Surrogate-model predictions

Q: What does ML-estimated r2SCAN+rVV10 give for HfGe2 (010) [Cmcm] on a Si3Ge (110) [P-4m2] [diamond structure (100)] substrate (remark: this method failed a lab check: work of separation)?
A: The work of separation W_sep is 2.5 J/m2.

Q: What does ML-estimated r2SCAN+rVV10 give for Pd-terminated PdCoO2 (0001) covered by La (001) (remark: this method has passed no lab check, and failed one on pairs that react)?
A: The work of separation W_sep is 4.42 J/m2.

Q: What does ML-estimated r2SCAN+rVV10 give for Ho (10-10) [P63/mmc] on a TiRu (100) [Pm-3m] substrate?
A: The work of separation W_sep is 4.16 J/m2.

Task: estimate the ML-estimated r2SCAN+rVV10 result for P-62m TaN(11-20) on Fm-3m Ir2P(100).
Answer: work of separation W_sep 3.25 J/m2

Task: estimate the ML-estimated r2SCAN+rVV10 result for Cu2CdSiS4 (110) [Pmn21] on a K2PtCl4 (111) [P4/mmm] substrate.
Answer: work of separation W_sep 0.25 J/m2

Task: estimate the ML-estimated r2SCAN+rVV10 result for Nb2GaC (0001) [P63/mmc] on a Bi2Al4O9 (010) [Pbam] substrate (remark: this method failed a lab check: work of separation).
Answer: work of separation W_sep 2.75 J/m2

Task: estimate the ML-estimated r2SCAN+rVV10 result for MoB (112) covered by Co (0001) (remark: this method has passed no lab check, and failed one on pairs that react).
Answer: work of separation W_sep 4.24 J/m2

Task: estimate the ML-estimated r2SCAN+rVV10 result for V (110) [Im-3m] on a Cu3Al (001) [Pmmn] substrate.
Answer: work of separation W_sep 3.82 J/m2